All values below are estimates from a machine-learned model of what the named method would give, not calculations or measurements. Some random noise has been added.

The relaxed separation work (lower of the values for leaving the impurity on the film or on the substrate) for Au(111) on TiO2-ended cubic perovskite-type SrTiO3(001) with Cl at a coverage of 0.17 ML trapped beneath the film (remark: not checked against measurements), according to surrogate r2SCAN, is 0.01 J/m².
Surrogate HSE06 puts the complex binding energy (sum of the two neutral formation energies minus that of the neutral pair) for Re substituting for Ge adjacent to interstitial C in germanium at 2.4 eV.
The short answer is that the surrogate HSE06 neutral complex binding energy for Cl substituting for Si and the vanadium interstitial in adjacent positions in the Si lattice is 2.3 eV.
Our surrogate r2SCAN estimate of the work of separation (relaxed separated slabs minus the joined interface, per unit area, with the impurity on its preferred side) for an overlayer of Os(0001) on Fe2P-type Pd2Si(11-21) with 7.5 Cl atoms per square nanometre at the buried interface (remark: not checked against measurements) is 0.3 J/m².
Going by surrogate HSE06, the binding energy (cost of moving the two defects far apart, all species neutral) for an extra Hf atom between lattice sites paired with Ru substituting for Zn at nearest-neighbour distance in ZnTe should be about 2.4 eV.
System: one Cl atom in an interstitial position at an interface site in the Pt2Ge/Ge(001) stack (remark: an idealized interface); functional: surrogate r2SCAN; interfacial segregation energy: -1.2 eV.
